At the ML-r²SCAN+rVV10 level, Fd-3m Ca2Ta2O7(110) on P6/mmm LaZn5(10-10) (remark: this method failed a lab check) shows an ideal work of separation of 1.47 J/m2.
At the ML-r²SCAN+rVV10 level, tetragonal SnO(001) grown on orthorhombic LaGaO₃(100) (remark: this method failed a lab check) shows an ideal work of separation of 0.48 J/m2.